At the ML-r2SCAN with HSE06 band edges level, N on S's site in Ca3SiS (Pnma) (in the growth that favours it most) (remark: further charges may be stable) shows a defect formation energy E^f for a mid-gap Fermi level of 0.7 eV. At the ML-r2SCAN+rVV10 level, a-Ge0.5As0.15Te0.19Se0.16 (remark: a learned potential made the glass) shows a ΔE_form of 0.0 eV per atom. According to ML-DFT (r2SCAN), CIZr2 (P6_3/mmc) has a ρ(300 K) of 28 uOhm cm. According to ML-r2SCAN+U, with HSE06's ε∞, Nb4O15Rh2 (C2/c) has a total (electronic + ionic) dielectric constant of 46. According to ML-hybrid DFT (HSE06), Ag4F11Pd16Si6 (R3m) has an estimated energy gap of 0.0 eV. According to ML-HSE06 with spin–orbit coupling, the In0.1875Al0.25Ga0.5625As/AlAs1−xPx (x = 0.0625) interface grown on GaAs(001) (remark: this method failed a lab check) has a CBO (AlAs0.9375P0.0625 relative to In0.1875Al0.25Ga0.5625As) of 0.0 eV. At the ML-r2SCAN with hybrid band edges level, a-Al2Mg2O5 on a GaP substrate (remark: a learned potential made the glass; this method failed a lab check) shows a CBO (Al2Mg2O5 relative to GaP) of 1.4 eV. According to ML-DFT (r2SCAN), a neutral N vacancy defect (VN) in N16Rb15 (P-1) (in the nitrogen-rich limit) has a formation energy E_f of 0.5 eV. According to ML-hybrid DFT (HSE06), BiF21La2Sn3 (Fm-3m) has an estimated energy gap of 7.0 eV. At the ML-r2SCAN+U level, Ba2LaO6Pu (P2_1/c) shows an effective mass of electrons of 28 m_e. According to ML-r2SCAN+U, F7Mn6O5 (C2) has a plasma frequency of 0.8 eV. According to ML-r2SCAN with HSE06 band edges, ScNiSi on InP(001) (remark: this method failed a lab check) has a Schottky barrier Φ_n of 0.2 eV. At the ML-r2SCAN+rVV10 level, Ga5Mg2S13ScSr2 (R-3m) shows an effective mass of electrons of 0.3 m_e. According to ML-r2SCAN+rVV10, the (02-1) surface plane of C9H3F5O2 (P-1) has a specific surface energy of 0.1 J m⁻². According to ML-hybrid DFT (HSE06), GaMn4Mo2O12Tl (R-3) has an estimated energy gap of 2.4 eV. At the ML model of the study of adsorption in HSE06 (starting from r2SCAN's structures) level, the (10-6) surface plane of HgO3Th (P2_1/m) shows an OH adsorption energy (HSE06) of 2.0 eV. According to an ML model of a dielectric-dependent hybrid with spin–orbit coupling, LaAl0.75Y0.25O3/NaTaO3 on Ba0.5Pb0.5TiO3(001) (remark: this method failed a lab check) has a CBO (NaTaO3 relative to LaAl0.75Y0.25O3) of -2.2 eV. According to ML-DFT (r2SCAN), amorphous Si98La2 oxynitride with 34% N (remark: a learned potential made the glass) has an energy of formation per atom of -2.2 eV per atom. According to ML-DFT (r2SCAN), AuC2Zr3 (P6_3/mmc) has a plasma frequency of 3.5 eV. According to ML-DFT (r2SCAN), CsF6Te (R-3m) (remark: without LO-TO splitting) has a top zone-centre optical mode of 574 cm^-1. At the ML-r2SCAN+rVV10 level, Cmcm AgCuS(010) on Pm-3m SrZrO3(100), fit 3 (remark: this method failed a lab check) shows a separation work of 0.6 J m⁻². At the ML-r2SCAN with HSE06 band edges level, the SiGe(110)/LaTe interface (remark: this method failed a lab check) shows a Schottky barrier Φ_n of 0.8 eV. At the ML-DFT (r2SCAN) level, Ca2InP3Pd7 (I-4m2) shows a bulk modulus K of 127 GPa. According to ML-DFT (r2SCAN), a neutral N vacancy defect (VN) in CaCeN2 (R-3m) (in the nitrogen-rich limit) has a formation energy E_f of 2.8 eV. According to ML-r2SCAN+D3, amorphous Ge15Si9As9Te54Se13 (remark: a learned potential made the glass) has an estimated E_gap (excl. tail states) of 1.1 eV. At the ML-DFT (r2SCAN) level, O7OsSm3 (Cmc2_1) shows an α_V/3 at room temperature of 6 ×10⁻⁶ K⁻¹. According to ML-DFT (r2SCAN), LiZn4CoF12 (P21212) has an E_form of -2.6 eV per atom. At the ML-r2SCAN, quasi-harmonic to first order level, F4La2O2Sr (I4/mmm) shows a r2SCAN-calculated average linear thermal expansivity at room temperature of 15 ×10⁻⁶ K⁻¹. At the ML-DFT (r2SCAN) level, Fe0.85B0.12P0.03 metallic glass (remark: a learned potential made the glass) shows a ΔE_form of 0.0 eV per atom. At the ML-hybrid DFT (HSE06) level, N on the Ge site (NGe) in BaGe4N7Y (C2) (remark: further charges may be stable) shows a (0/1−) charge transition level above the VBM of 2.5 eV. At the ML-DFT (r2SCAN) level, Sc7In14Fe7Ge28Rh (I-4) shows an E_form of -0.2 eV per atom. At the ML model of a dielectric-dependent hybrid with spin–orbit coupling level, the β-Ga2O3/β-AlInxGa1−xO3 (x = 0.25) interface grown on β-Al1.5In0.25Ga0.25O3(001) (remark: this method failed a lab check) shows a VBO (β-Ga2O3 relative to β-AlIn0.25Ga0.75O3) of 0.1 eV.